Compound & Space group & System & Theory & Result \\
\hline
LuB7V24O72 & C2 & - & ML-r2SCAN & formation energy -2.52 eV/atom \\
ZrC & Fm-3m & C migration by the vacancy mechanism, path: the easiest & ML-r2SCAN on a learned potential's paths & migration barrier 4.24 eV \\